Approximate values from a learned model for real and hypothetical materials (not simulated directly):

We ran ML-r²SCAN on BaLaNi2Sn4 in Amm2 and found that its reflectance trough wavelength is 488 nm.
We ran ML-r²SCAN on NIr2Te in P4/mmm and found that its reflectance trough wavelength is 537 nm.
When Cu3Sn12Sr8Zn in Fmmm is calculated with ML-r²SCAN, the reflectance trough wavelength is 479 nm.
When C2NZr3 in C2/c is calculated with ML-r²SCAN, the reflectance trough wavelength is 636 nm.
We ran ML-r²SCAN on CaCu2Sr2 in C2/m and found that its reflectance trough wavelength is 441 nm.
When AgBaEuLa in F-43m is calculated with ML-r²SCAN, the reflectance trough wavelength is 531 nm.
When In2OSn2Sr2 in I4/mmm is calculated with ML-r²SCAN, the reflectance trough wavelength is 528 nm.
We ran ML-r²SCAN on InIrY in P-31m and found that its reflectance trough wavelength is 526 nm.